Surrogate-model predictions for materials that may not exist (not simulated directly):

According to ML-r2SCAN with HSE06 band edges, a Si vacancy (V_Si) in tetragonal Zn2SiSnP6 in I422 (Δμ at the growth limit of lowest defect ΔHf) (remark: further charges may be stable) has a formation energy (charge +1, Fermi level at VBM) of 1.84 eV.

According to ML-r2SCAN with HSE06 band edges, a Zr-on-Sc substitution (Zr_Sc) in monoclinic ScGa7N8 in Cm (Δμ at the growth limit of lowest defect ΔHf) (remark: further charges may be stable) has a formation energy (charge +1, Fermi level at VBM) of -1.85 eV.

At the ML-r2SCAN with HSE06 band edges level, interstitial F in CsZrF5 in Cmce (in the growth that favours it most) (remark: further charges may be stable) shows a formation energy (charge +1, Fermi level at VBM) of 0.54 eV.

At the ML-r2SCAN with HSE06 band edges level, an As-on-O substitution (As_O) in cubic Mg6GeO8 in Fm-3m (Δμ at the growth limit of lowest defect ΔHf) (remark: further charges may be stable) shows a formation energy (charge +1, Fermi level at VBM) of 2.46 eV.

According to ML-r2SCAN+rVV10 with HSE06 band edges, a Se-on-As substitution (Se_As) in tetragonal CdAs2 in I4122 (Δμ at the growth limit of lowest defect ΔHf) (remark: further charges may be stable) has a formation energy (charge +1, Fermi level at VBM) of 0.35 eV.

According to ML-r2SCAN with HSE06 band edges, an O vacancy (V_O) in orthorhombic SrRu4O7 in Pmn21 (Δμ at the growth limit of lowest defect ΔHf) (remark: further charges may be stable) has a formation energy (charge +1, Fermi level at VBM) of 1.11 eV.

According to ML-r2SCAN+rVV10 with HSE06 band edges, a Hg-on-Tm substitution (Hg_Tm) in rhombohedral CsTmS2 in R-3m (Δμ at the growth limit of lowest defect ΔHf) (remark: further charges may be stable) has a formation energy (charge +1, Fermi level at VBM) of 1.08 eV.

At the ML-r2SCAN with HSE06 band edges level, a S antisite on the Si site (S_Si) in wurtz-stannite Ag2CdSiS4 (Δμ at the growth limit of lowest defect ΔHf) (remark: further charges may be stable) shows a formation energy (charge +1, Fermi level at VBM) of 1.76 eV.

According to ML-r2SCAN with HSE06 band edges, an I-on-O substitution (I_O) in monoclinic Nd2Tb4O9 in C2/m (Δμ at the growth limit of lowest defect ΔHf) (remark: further charges may be stable) has a formation energy (charge +1, Fermi level at VBM) of -1.23 eV.

At the ML-r2SCAN+rVV10 with HSE06 band edges level, a S-on-As substitution (S_As) in monoclinic Ca3Si2As4 in C2/c (Δμ at the growth limit of lowest defect ΔHf) (remark: further charges may be stable) shows a formation energy (charge +1, Fermi level at VBM) of 0.05 eV.

According to ML-r2SCAN with HSE06 band edges, an O antisite on the As site (O_As) in tetragonal ScZnAsO in P4/nmm (Δμ at the growth limit of lowest defect ΔHf) (remark: further charges may be stable) has a formation energy (charge +1, Fermi level at VBM) of 1.80 eV.

At the ML-r2SCAN with HSE06 band edges level, interstitial Li (Li_i) in tetragonal LiBeSb in P4/nmm (Δμ at the growth limit of lowest defect ΔHf) (remark: further charges may be stable) shows a formation energy (charge +1, Fermi level at VBM) of 0.66 eV.

According to ML-r2SCAN with HSE06 band edges, I on O's site in NbO2 in I41/a (in the growth that favours it most) (remark: further charges may be stable) has a formation energy (charge +1, Fermi level at VBM) of 2.40 eV.

According to ML-r2SCAN with HSE06 band edges, a F-on-Se substitution (F_Se) in wurtzite-stannite Cu2HgSiSe4 (Δμ at the growth limit of lowest defect ΔHf) (remark: further charges may be stable) has a formation energy (charge +1, Fermi level at VBM) of 0.61 eV.

According to ML-r2SCAN with HSE06 band edges, Nd on Sr's site in Sr2V2O7 in C2/m (in the growth that favours it most) (remark: further charges may be stable) has a formation energy (charge +1, Fermi level at VBM) of -2.87 eV.

At the ML-r2SCAN with HSE06 band edges level, the H interstitial (H_i) in orthorhombic ZnGaON in Pca21 (Δμ at the growth limit of lowest defect ΔHf) (remark: further charges may be stable) shows a formation energy (charge +1, Fermi level at VBM) of -0.47 eV.

According to ML-r2SCAN with HSE06 band edges, a Cl-on-O substitution (Cl_O) in rhombohedral Li7NbO6 in R3 (Δμ at the growth limit of lowest defect ΔHf) (remark: further charges may be stable) has a formation energy (charge +1, Fermi level at VBM) of -1.76 eV.

At the ML-r2SCAN with HSE06 band edges level, I on Se's site in SeO2 in P212121 (in the growth that favours it most) (remark: further charges may be stable) shows a formation energy (charge +1, Fermi level at VBM) of -0.67 eV.

According to ML-r2SCAN with HSE06 band edges, a S-on-P substitution (S_P) in triclinic BaP8 in P-1 (Δμ at the growth limit of lowest defect ΔHf) (remark: further charges may be stable) has a formation energy (charge +1, Fermi level at VBM) of 0.77 eV.

At the ML-r2SCAN+rVV10 with HSE06 band edges level, a La-on-Si substitution (La_Si) in monoclinic Cs4GeSiS6 in Cm (Δμ at the growth limit of lowest defect ΔHf) (remark: further charges may be stable) shows a formation energy (charge +1, Fermi level at VBM) of 1.20 eV.

According to ML-r2SCAN+rVV10 with HSE06 band edges, As on Se's site in As2Se3 in C2/m (in the growth that favours it most) (remark: further charges may be stable) has a formation energy (charge +1, Fermi level at VBM) of 0.71 eV.

At the ML-r2SCAN+rVV10 with HSE06 band edges level, a Se antisite on the Bi site (Se_Bi) in rhombohedral Bi2TeSe2 in R3m (Δμ at the growth limit of lowest defect ΔHf) (remark: further charges may be stable) shows a formation energy (charge +1, Fermi level at VBM) of 0.66 eV.

According to ML-r2SCAN with HSE06 band edges, a Gd-on-H substitution (Gd_H) in monoclinic KOH·4H2O in P21/c (Δμ at the growth limit of lowest defect ΔHf) (remark: further charges may be stable) has a formation energy (charge +1, Fermi level at VBM) of 0.83 eV.

At the ML-r2SCAN with HSE06 band edges level, an As vacancy (V_As) in tetragonal SrSiAs2 in I-42d (Δμ at the growth limit of lowest defect ΔHf) (remark: further charges may be stable) shows a formation energy (charge +1, Fermi level at VBM) of 1.52 eV.